At the ML-r2SCAN with HSE06 band edges level, a B_C center in Al4C3 in R-3m (remark: further charges may be stable) shows a transition level below conduction band (0/-1) of 1.9 eV.

At the ML-r2SCAN level, Na8CeSi6O18 in R-3m shows a distance to the next valence band of 0.00 eV.

At the ML-r2SCAN shifted to the HSE06 gap + spin-orbit coupling level, SrHAt in P4/nmm shows an efficiency of an ideal solar cell 0.5 μm thick by direct absorption of 1 %.

At the ML-r2SCAN level, Ba3Sc8Co2Cu12Bi5 in F-43m shows a cohesive energy with spin-orbit coupling of 3.8 eV/atom.